crystal	space group	theory	result
Ba6La3YTe9Se8	Cmce	ML-r2SCAN+rVV10	shear modulus 21.8 GPa
Fm-3m BaF2(110) on I-42d CuInSe2(101)	-	ML-r2SCAN+rVV10 with HSE06 band edges	valence offset (film less substrate) -4.14 eV